These calculated values have been blurred a little, so none is exact

formula & symmetry & system & method & remark & result \\
\hline
corundum (Al$_2$O$_3$) & - & vacancy–Cl defect pair (V$_\text{Al}$–Cl$_\text{O}$) & approximate DFT-HSE06 & Cl_O–v_Al(+2) can rearrange into a lower defect; Cl_O–v_Al can rearrange into a lower defect & ε(+/2+) − E$_v$ 0.52 eV \\
polar orthorhombic HfO$_2$ & Pca2$_1$ & Sr–F defect pair (Sr$_\text{Hf}$–F$_\text{O}$) & approximate DFT-HSE06 & - & ε(3-/-) − E$_v$ 5.85 eV \\
monoclinic ZrO2 & P21/c & Sr on Zr's site next to Ti on Zr's site & approximate DFT-HSE06 & the host may rearrange around Sr_Zr–Ti_Zr(0) & ε(2-/0) − E$_v$ 1.37 eV \\
AlN & - & Mg–Hf defect pair (Mg$_\text{Al}$–Hf$_\text{Al}$) & approximate DFT-HSE06 & - & ε(-/0) − E$_v$ 5.48 eV \\